Machine-learning estimates, not calculations

1. β-silicon nitride, Br_N–Kᵢ: ML-predicted DFT-HSE06 (remark: shallow levels aren't counted) transition level above valence band (+3/+1) 2.56 eV
2. monoclinic ZrO2 [P21/c], Ga on Zr's site next to K on Zr's site: surrogate DFT-HSE06 (remark: shallow levels aren't counted) transition level above valence band (-2/-4) 2.37 eV
3. zinc-blende ZnS [F-43m], Ba on Zn's site next to interstitial vanadium (V, which isn't a vacancy): surrogate DFT-HSE06 (remark: shallow levels aren't counted) transition level above valence band (+1/0) 2.9 eV
4. alpha-quartz silica, Nb_Si–Fᵢ: ML-estimated DFT-HSE06 (remark: shallow levels aren't counted) transition level above valence band (0/-1) 5.81 eV
5. hafnon (hafnium silicate), La_Hf–Mo_Hf: ML-DFT-HSE06 (remark: shallow levels aren't counted) transition level above valence band (-3/-4) 7.03 eV
6. rutile SnO2 [P42/mnm], vacancy of O next to interstitial Co: ML-predicted DFT-HSE06 (remark: shallow levels aren't counted) transition level above valence band (+5/+4) 0.05 eV
7. monoclinic hafnium oxide [No. 14], Ba_Hf–La_Hf: surrogate DFT-HSE06 (remark: shallow levels aren't counted) transition level above valence band (0/-1) 0.93 eV
8. alpha-quartz GeO2 [P3121], Si on Ge's site next to interstitial C: surrogate DFT-HSE06 (remark: shallow levels aren't counted) transition level above valence band (+2/+1) 3.14 eV
9. IGZO [No. 10], Vac_In–Vac_In, an ordered alloy: ML-predicted DFT-HSE06 (remark: shallow levels aren't counted) transition level above valence band (-4/-5) 2.41 eV
10. bixbyite indium oxide, Zn_In–Kᵢ: ML-DFT-HSE06 (remark: shallow levels aren't counted) transition level above valence band (+1/0) 0.45 eV
11. diamond (carbon), Vac_C–Naᵢ: estimated DFT-HSE06 (remark: shallow levels aren't counted) transition level above valence band (+1/0) 0.82 eV
12. zinc blende Si₀.₅Ge₀.₅, H_Ge–P_Ge, an ordered alloy: ML-estimated DFT-HSE06 (remark: shallow levels aren't counted) transition level above valence band (0/-1) 1.1 eV
13. wurtzite gallium nitride [No. 186], hydrogen in an interstitial position paired with vanadium in an interstitial position: ML-predicted DFT-HSE06 (remark: shallow levels aren't counted) transition level above valence band (+1/0) 2.68 eV
14. α-alumina, C_Al–Cuᵢ: estimated DFT-HSE06 (remark: shallow levels aren't counted) transition level above valence band (+1/0) 4.16 eV
15. HfZrO4 [Pc], C on O's site next to interstitial Cu, an ordered alloy: surrogate DFT-HSE06 (remark: shallow levels aren't counted) transition level above valence band (+5/+3) 2.67 eV
16. sinoite (disilicon dinitride oxide), F_O–S_O: estimated DFT-HSE06 (remark: shallow levels aren't counted) transition level above valence band (+2/+1) 0.3 eV
17. anatase titanium dioxide [No. 141], Y_Ti–Zn_Ti: ML-predicted DFT-HSE06 (remark: shallow levels aren't counted) transition level above valence band (+1/0) 0.91 eV
18. wurtzite aluminum nitride, Fe_Al–Hf_Al: ML-predicted DFT-HSE06 (remark: shallow levels aren't counted) transition level above valence band (+1/0) 2.62 eV
19. 4H-SiC [P63mc], I on Si's site next to interstitial C: ML-estimated DFT-HSE06 (remark: shallow levels aren't counted) transition level above valence band (+3/+2) 0.24 eV
20. diamond cubic silicon, Lu_Si–Mg_Si: ML-DFT-HSE06 (remark: shallow levels aren't counted) transition level above valence band (0/-1) 0.63 eV
21. β-gallium oxide, Liᵢ–Mnᵢ: ML-DFT-HSE06 (remark: shallow levels aren't counted) transition level above valence band (+3/+2) 2.23 eV
22. wurtzite zinc oxide, Al_Zn–Cᵢ: estimated DFT-HSE06 (remark: shallow levels aren't counted) transition level above valence band (+2/+1) 1.13 eV
23. α-calcium fluoride, Mg_Ca–Mg_Ca: estimated DFT-HSE06 (remark: shallow levels aren't counted) transition level above valence band (0/-1) 9.15 eV
24. hexagonal lanthanum oxide, Cu_La–Vac_La: ML-estimated DFT-HSE06 (remark: shallow levels aren't counted) transition level above valence band (0/-1) 1.06 eV